# Surrogate-model predictions for known or invented materials (not calculations)

With ML-r2SCAN+rVV10 with HSE06 band edges, we obtain for a F-43m CdTe(110)/I41/amd TiO2(112) junction a valence band offset ΔE_v (positive if lower in TiO2) of 2.92 eV.